Machine-learning estimates.

CoAl (110)/MgCO3 (10−14) interface
functional: ML-r2SCAN+rVV10
remark: this method failed a lab check
work of separation: 0.4 J/m²

Au (111)/C49-structured TiSi2 (010) interface
functional: ML-r2SCAN+rVV10
remark: this method failed a lab check
work of separation: 2.6 J/m²

Pb (111)/C-terminated Ti3AlC (001) interface
functional: ML-r2SCAN+rVV10
remark: this method failed a lab check
work of separation: 1.5 J/m²

Rh (001)/YTaO4 (010) interface
functional: ML-r2SCAN+rVV10
remark: this method failed a lab check
work of separation: 1.1 J/m²

AgMg (110)/Sn-terminated SrSnO3 (010) interface
functional: ML-r2SCAN+rVV10
remark: this method failed a lab check
work of separation: 2.0 J/m²

Sr(111) on B-ended VB2(0001) (aluminium diboride structure)
functional: ML-r2SCAN+rVV10
remark: this method failed a lab check
work of separation: 3.0 J/m²

Ga(010) on YAlO3(100) (orthorhombic perovskite structure)
functional: ML-r2SCAN+rVV10
remark: this method failed a lab check
work of separation: 1.1 J/m²

Ni(001) on TiN(001) (rock salt structure)
functional: ML-r2SCAN+rVV10
remark: this method failed a lab check
work of separation: 2.9 J/m²

Os (0001)/TiO2-terminated SrTiO3 (001) interface
functional: ML-r2SCAN+rVV10
remark: this method failed a lab check
work of separation: 1.8 J/m²

Rh (001)/MoSi2 (001) interface
functional: ML-r2SCAN+rVV10
remark: this method failed a lab check
work of separation: 5.4 J/m²

Co (0001)/Mo2C (110) interface
functional: ML-r2SCAN+rVV10
remark: this method failed a lab check
work of separation: 4.1 J/m²

Sb (0001)/Mo5Si3 (101) interface
functional: ML-r2SCAN+rVV10
remark: this method failed a lab check
work of separation: 1.7 J/m²

NiAl (110)/Ti-terminated Ti5Si3 (0001) interface
functional: ML-r2SCAN+rVV10
remark: this method failed a lab check
work of separation: 3.0 J/m²

Ir (111)/WSi2 (101) interface
functional: ML-r2SCAN+rVV10
remark: this method failed a lab check
work of separation: 4.6 J/m²

Re (0001)/C49-structured TiSi2 (111) interface
functional: ML-r2SCAN+rVV10
remark: this method failed a lab check
work of separation: 4.1 J/m²

Cu (111)/BaO (001) interface
functional: ML-r2SCAN+rVV10
remark: this method failed a lab check
work of separation: 0.8 J/m²

Mo(110) on Si-ended Mo5Si3(110) (W5Si3 structure)
functional: ML-r2SCAN+rVV10
remark: this method failed a lab check
work of separation: 4.4 J/m²

Pb (001)/NaF (110) interface
functional: ML-r2SCAN+rVV10
remark: this method failed a lab check
work of separation: 0.3 J/m²

Pb(111) on BeAl2O4(100) (olivine structure)
functional: ML-r2SCAN+rVV10
remark: this method failed a lab check
work of separation: 0.9 J/m²

Ta(110) on BaWO4(101) (scheelite structure)
functional: ML-r2SCAN+rVV10
remark: this method failed a lab check
work of separation: 0.9 J/m²

Al3Sc (111)/ZnAl2O4 (001) interface
functional: ML-r2SCAN+rVV10
remark: this method failed a lab check
work of separation: 1.1 J/m²

TiAl(101) on SiO2(100) (rutile structure)
functional: ML-r2SCAN+rVV10
remark: this method failed a lab check
work of separation: 0.6 J/m²

Co (0001)/TiSi-terminated Ti5Si3 (0001) interface
functional: ML-r2SCAN+rVV10
remark: this method failed a lab check
work of separation: 3.9 J/m²

Pt(111) on BN(0001) (layered boron nitride structure)
functional: ML-r2SCAN+rVV10
remark: this method failed a lab check
work of separation: 0.6 J/m²